Formula  Symmetry  Functional  Predicted energy gap [eV]
Ca8LiAgIn2  P2/m  ML-r²SCAN  0.0
Mn10In3Pd2Au  P3m1  ML-r²SCAN  0.0
Zr5PdRu4  P4/mmm  ML-r²SCAN  0.0
Cs$_3$Bi$_2$Sb$_3$  Cmcm  ML-r²SCAN+rVV10  0.3
LiZr$_3$CrGaS$_6$  Cmcm  ML-r²SCAN  0.0
F$_2$Ir$_2$Ge$_3$  C2/m  ML-r²SCAN  0.0
NbCo$_5$AgTe$_2$S$_{12}$  Imma  ML-r²SCAN  0.0
K$_2$MoCl$_2$F$_4$  C2/m  ML-r²SCAN+U+rVV10  2.2